Estimates for ideal, clean interfaces

Pt₆Si₅ (001) deposited on ScVO₄ (100) by ML-estimated r²SCAN+rVV10 (remark: this method failed a lab check: work of separation) -> work of separation 1.07 J/m²
P63/mmc Ti2AlN(0001) on P42/nmc ZrO2(100) by ML-estimated r²SCAN+rVV10 (remark: this method failed a lab check: work of separation) -> work of separation 2.57 J/m²
SrN₂O₆ (111) deposited on SrF₂ (111) by ML-estimated r²SCAN+rVV10 -> work of separation 0.35 J/m²
I4/mmm Ba2ZrO4(001) on P213 OsSi(100) by ML-estimated r²SCAN+rVV10 -> work of separation 1.43 J/m²